{"compound": "Sc3 Te4(1 0 1) surface", "space_group": "No. 139", "method": "ML-r2SCAN", "vacuum work function [eV]": 4.13}
{"compound": "Ge2 La1 Tc2(0 0 1) surface", "space_group": "No. 139", "method": "ML-r2SCAN", "adsorption energy E_ads of O at the r2SCAN level [eV]": -1.22}